# Machine-learning estimates for possibly hypothetical materials (not simulated directly)

We ran ML-HSE06 + spin-orbit coupling on an InGaAs (In content 56.25%)/GaAsP (P content 12.5%) heterostructure on a (001) InP substrate (remark: this method failed a lab check) and found that its electron barrier from the first layer into the second is 0.3 eV.

We ran ML-DFT-r2SCAN on YMg18Al2Zn2Ga [P4/mmm] and found that its bulk modulus is 47 GPa.